At the ML-r²SCAN+SOC level, orthorhombic CsYMgS3 (space group Cmcm) shows a r2SCAN Eg w/ SOC of 3.4 eV. According to ML-r²SCAN shifted to the HSE06 gap, orthorhombic Ba6GaCo2Ru2O15 (space group Pnma) has a threshold energy for direct absorption of 10 per micrometer of 2.6 eV. According to ML-DFT-r2SCAN, tetragonal Sc2IrIn (space group P4/mmm) has a worst-axis resistivity scaling figure of merit ρ0 × λ of 18 ×10⁻¹⁶ Ω m². According to ML-r²SCAN+rVV10, monoclinic CaAgN (space group C2/m) has a mass per unit volume of 5.3 g/cc.